formula & space group & functional & energy of cohesion [eV/atom] \\
\hline
BORu & Pm & ML-r²SCAN+rVV10 & 6.40 \\